Surrogate-model predictions

With ML-estimated r2SCAN+rVV10, we obtain for Tl(0001) bonded to Mg-terminated MgB<sub>2</sub>(0001) (remark: this method has passed no lab check, and failed one on pairs that react) an interfacial work of separation of 1.3 J/m2. With ML-estimated r2SCAN+rVV10, we obtain for a film of HfTe<sub>3</sub>(001) [P2<sub>1</sub>/m] on ZnCr<sub>2</sub>O<sub>4</sub>(100) [Fd-3m] (remark: this method failed a lab check: work of separation) an interfacial work of separation of 0.4 J/m2. Calculations on a film of YMg(100) [Pm-3m] on TiRu(100) [Pm-3m] with ML-estimated r2SCAN+rVV10 yield an interfacial work of separation of 3.7 J/m2. With ML-estimated r2SCAN+rVV10, we obtain for a film of NbSe<sub>2</sub>(0001) [P6<sub>3</sub>/mmc] on SnSe(100) [Pnma] (remark: this method failed a lab check: work of separation) an interfacial work of separation of 0.5 J/m2. With ML-estimated r2SCAN+rVV10, we obtain for a film of CrB<sub>4</sub>(100) [Pnnm] on Zr<sub>3</sub>Te(100) [I-4] an interfacial work of separation of 4.5 J/m2. Calculations on a film of Nb<sub>3</sub>Al<sub>2</sub>C(110) [P4<sub>1</sub>32] on Co<sub>2</sub>FeSi(110) [Fm-3m] with ML-estimated r2SCAN+rVV10 yield an interfacial work of separation of 4.3 J/m2. With ML-estimated r2SCAN+rVV10, we obtain for a film of Cu(110) [Fm-3m] on BaBiO<sub>3</sub>(10-1) [C2/m] (remark: this method failed a lab check: work of separation) an interfacial work of separation of 2.1 J/m2. Calculations on a film of YPd<sub>3</sub>(110) [Pm-3m] on Ta<sub>2</sub>Ni(110) [I4/mcm] with ML-estimated r2SCAN+rVV10 yield an interfacial work of separation of 4.7 J/m2. Calculations on a film of LiPb(11-20) [R-3m] on CuAlS<sub>2</sub>(101) [I-42d] with ML-estimated r2SCAN+rVV10 (remark: this method failed a lab check: work of separation) yield an interfacial work of separation of 0.8 J/m2. With ML-estimated r2SCAN+rVV10, we obtain for a film of ScAs(100) [Fm-3m] on LaCuOSe(101) [P4/nmm] (remark: this method failed a lab check: work of separation) an interfacial work of separation of 1.3 J/m2. With ML-estimated r2SCAN+rVV10, we obtain for a film of SrRuO<sub>3</sub>(100) [Pnma] on KBr(110) [Fm-3m] (remark: this method failed a lab check: work of separation) an interfacial work of separation of 0.5 J/m2. With ML-estimated r2SCAN+rVV10, we obtain for a film of NiAs(10-11) [P6<sub>3</sub>/mmc] on TaAs(101) [I4<sub>1</sub>md] an interfacial work of separation of 3.5 J/m2. Calculations on a film of W(110) [Im-3m] on Th(111) [Fm-3m] with ML-estimated r2SCAN+rVV10 yield an interfacial work of separation of 3.8 J/m2. Calculations on a film of Pb(100) [Fm-3m] on Cr<sub>3</sub>C(001) [Pnma] with ML-estimated r2SCAN+rVV10 yield an interfacial work of separation of 2.3 J/m2. Calculations on a film of AuBr(001) [P4<sub>2</sub>/ncm] on BaCl<sub>2</sub>(100) [Pnma] with ML-estimated r2SCAN+rVV10 yield an interfacial work of separation of 0.2 J/m2. Calculations on a film of Zr<sub>3</sub>AlN(001) [Cmcm] on BaMoO<sub>4</sub>(101) [I4<sub>1</sub>/a] with ML-estimated r2SCAN+rVV10 (remark: this method failed a lab check: work of separation) yield an interfacial work of separation of 1.4 J/m2. With ML-estimated r2SCAN+rVV10, we obtain for a film of Al(110) [Fm-3m] on NbB<sub>2</sub>(0001) [P6/mmm] an interfacial work of separation of 4 J/m2. Calculations on a film of Pt<sub>3</sub>Ge<sub>2</sub>(101) [Pnma] on Sc<sub>5</sub>Ge<sub>3</sub>(0001) [P6<sub>3</sub>/mcm] with ML-estimated r2SCAN+rVV10 yield an interfacial work of separation of 3.4 J/m2. With ML-estimated r2SCAN+rVV10, we obtain for a film of Mo<sub>2</sub>N(100) [I4<sub>1</sub>/amd] on Zr<sub>2</sub>InN(0001) [P6<sub>3</sub>/mmc] an interfacial work of separation of 4.7 J/m2. Calculations on a film of WC(10-10) [P-6m2] on AlSb(110) [F-43m] with ML-estimated r2SCAN+rVV10 (remark: this method failed a lab check: work of separation) yield an interfacial work of separation of 1.7 J/m2. Calculations on Zn(0001) bonded to MgAl<sub>2</sub>O<sub>4</sub>(001) with ML-estimated r2SCAN+rVV10 (remark: this method failed a lab check: a work of adhesion's change between two substrates) yield an interfacial work of separation of 0.4 J/m2. With ML-estimated r2SCAN+rVV10, we obtain for a film of Y<sub>2</sub>BiO<sub>2</sub>(103) [I4/mmm] on HfC(100) [Fm-3m] an interfacial work of separation of 1.5 J/m2. Calculations on a film of Nb<sub>2</sub>AlC(0001) [P6<sub>3</sub>/mmc] on NaMgF<sub>3</sub>(001) [Pnma] with ML-estimated r2SCAN+rVV10 (remark: this method failed a lab check: work of separation) yield an interfacial work of separation of 1.1 J/m2. With ML-estimated r2SCAN+rVV10, we obtain for a film of Hf<sub>3</sub>Ge<sub>2</sub>(100) [P4/mbm] on ScS(100) [Fm-3m] an interfacial work of separation of 2.1 J/m2. With ML-estimated r2SCAN+rVV10, we obtain for Pm-3m KMgF3(100) on Fd-3m Si(110) an interfacial work of separation of 0.3 J/m2. Calculations on a film of Pd<sub>3</sub>Sn(100) [Pm-3m] on LaOF(100) [P4/nmm] with ML-estimated r2SCAN+rVV10 (remark: this method failed a lab check: work of separation) yield an interfacial work of separation of 0.9 J/m2. Calculations on I-42m V3S(110) on Fm-3m TaC(100) with ML-estimated r2SCAN+rVV10 yield an interfacial work of separation of 3.8 J/m2. Calculations on P63/mmc AuSn(10-10) on P63/mmc Pt2Si3(0001) with ML-estimated r2SCAN+rVV10 yield an interfacial work of separation of 1.8 J/m2. Calculations on Pnma ZrPtGe(001) on Immm RbO(011) with ML-estimated r2SCAN+rVV10 (remark: this method failed a lab check: work of separation) yield an interfacial work of separation of 0.6 J/m2. Calculations on a film of In(110) [I4/mmm] on NbSi<sub>2</sub>(10-10) [P6<sub>2</sub>22] with ML-estimated r2SCAN+rVV10 yield an interfacial work of separation of 2 J/m2. Calculations on a film of TaN(11-20) [P-62m] on Ca<sub>2</sub>Ge(100) [Pnma] with ML-estimated r2SCAN+rVV10 (remark: this method failed a lab check: work of separation) yield an interfacial work of separation of 1.6 J/m2. Calculations on a film of Co(0001) [P6<sub>3</sub>/mmc] on Zr<sub>3</sub>O(0001) [R-3c] with ML-estimated r2SCAN+rVV10 yield an interfacial work of separation of 4.7 J/m2.